Output of a DFT surrogate (not simulated directly)

Calculations on K2MnF5 (C2/c) with ML-r2SCAN+U yield a mh of 15.7 mₑ. Calculations on Ga5BiP4 (P21) with ML-r2SCAN+rVV10 yield a mh of 0.39 mₑ. With ML-HSE06 with spin-orbit coupling where it matters, averaged at 300 K, over all directions, we obtain for HgMg₂Te₃ (P6₃/mmc, #194) (carriers: holes) an average effective mass of holes with the HSE06 hybrid functional of 0.54 mₑ. Calculations on AlBaFO₄Si (P2₁/c, #14) with ML-r²SCAN yield a mh of 9.0 mₑ. With ML-r2SCAN+U, we obtain for Cr₂MnO₈Rb (P-1, #2) a mh of 7.9 mₑ. With ML-r²SCAN, we obtain for Al₉NaO₁₅Sr (C2/m, #12) a mh of 4.3 mₑ. With ML-r2SCAN+rVV10, we obtain for As₂GeSe₄ (R-3m, #166) a mh of 0.316 mₑ. Calculations on Al2B3P5 (F-43m) with ML-r2SCAN+rVV10 yield a mh of 0.46 mₑ. Calculations on F₁₂Fr₂LiRh₃ (R-3m, #166) with ML-r²SCAN yield a mh of 8.6 mₑ. With ML-r2SCAN+U, we obtain for Bi₄Co₄MgO₁₆Zn (P2₁, #4) a mh of 7.8 mₑ. With ML-r2SCAN+rVV10, we obtain for Cl₄InTl (I4₁/amd, #141) a mh of 1.96 mₑ. With ML-r²SCAN, we obtain for rubidium tetrafluoroaluminate (RbAlF₄) (P-62m, #189) a mh of 11.7 mₑ. Calculations on SrY2Se4 (Pnma) with ML-r2SCAN+rVV10, averaged at 300 K yield an average hole effective mass of 0.75 mₑ. Calculations on La₂MnO₆Zn (R-3, #148) with ML-r2SCAN+U yield a mh of 1.46 mₑ. With ML-r2SCAN+rVV10, we obtain for CsI2Br (Pnma) a mh of 2.65 mₑ. Calculations on BiO₄RbSi (P222₁, #17) with ML-r²SCAN yield a mh of 4.7 mₑ. With ML-r²SCAN, we obtain for NiO₇SrV₂ (Pnma, #62) a mh of 8.3 mₑ. Calculations on Na2Si2O5 (P61) with ML-r²SCAN yield a mh of 9.9 mₑ. With ML-r2SCAN+rVV10, we obtain for CaCl₃H₆I₄LuSb₂ (P-1, #2) a mh of 2.04 mₑ. With ML-r²SCAN, we obtain for CdFe₃Mg₂S₆SeTl₂ (Cmc2₁, #36) a mh of 9.0 mₑ. With ML-r2SCAN+rVV10, we obtain for Gd3Dy6H11S8 (R-3m) a mh of 0.44 mₑ. With ML-r²SCAN, we obtain for B₉Er₃O₂₇ReSi₃ (P-1, #2) a mh of 23.3 mₑ. Calculations on GeMg₃O₅ (Cmcm, #63) with ML-r²SCAN yield a mh of 2.40 mₑ. Calculations on CoMnAsO6 (C2/c) with ML-r2SCAN+U yield a mh of 3.10 mₑ. Calculations on V5Sb(InO4)6 (P1) with ML-r2SCAN+U yield a mh of 8.4 mₑ. With ML-r²SCAN, we obtain for KS₅U₂ (P2₁/c, #14) a mh of 8.1 mₑ. Calculations on H₂₄N₂₀ (R-3, #148) with ML-r2SCAN+rVV10 yield a mh of 8.3 mₑ. With ML-r2SCAN+U, we obtain for MnO₆SbZn₂ (P2₁/m, #11) a mh of 4.0 mₑ. With ML-r²SCAN, we obtain for NiRb₂Se₃ (C2/m, #12) a mh of 3.8 mₑ. With ML-r²SCAN, we obtain for Sc6TiCdMoO15 (I41/a) a mh of 2.95 mₑ. Calculations on C₁₀H₁₁N₃O₃ (P-1, #2) with ML-r2SCAN+rVV10 yield a mh of 8.3 mₑ. With ML-r²SCAN, we obtain for F₄HgK (I4/mcm, #140) a mh of 19.2 mₑ.